Formula, Symmetry, Method, Result
Bi2Mg2La, "Cmcm, #63", ML-r2SCAN+rVV10, magnetic moment per atom 0.000 μB per atom
Fe4CaSc, "F-43m, #216", ML-r²SCAN, lowest plasmon energy ħω_pl 9.0 eV